## H32C17N6 (C2/m), (31-1) surface, from the bulk band edges
ML-r2SCAN results
ionization potential (IP): 4.98 eV

## β-Al0.5In0.5GaO3/β-Al0.75In0.25GaO3 heterojunction on β-Al1.25Ga0.75O3(−201)
an ML model of a dielectric-dependent hybrid + spin-orbit coupling results
remark: this method failed a lab check
VBO (β-Al0.5In0.5GaO3 − β-Al0.75In0.25GaO3): 0.38 eV

## Co1 Mn2 Nb1 O6 (R3)
ML-r2SCAN+U results
remark: without LO-TO splitting
highest Γ-point phonon frequency: 740 cm^-1

## Mn1 O5 Sr2 Ti1 (Ima2)
ML-r2SCAN+U results
m_h*: 5.6 m₀

## Nb(110)/SnSe monolayer
ML-r2SCAN+rVV10 results
unrelaxed work of adhesion: 4.10 J/m2

## KBr(100) (Fm-3m)/ZnGeP2(101) (I-42d) heterojunction
ML-r2SCAN+rVV10 with HSE06 band edges results
VBO (KBr − ZnGeP2): -2.15 eV

## As2 Be1 Si1 (I-42d)
ML-r2SCAN+rVV10 results
isotopically pure average lattice thermal conductivity at 300 K (r2SCAN, BTE): 132 W/(m·K)

## CdCl2(0001) (R-3m)/AlInAs2(112) (P-4m2) [zincblende (110)] heterojunction
ML-r2SCAN+rVV10 with HSE06 band edges results
VBO (CdCl2 − AlInAs2): -3.55 eV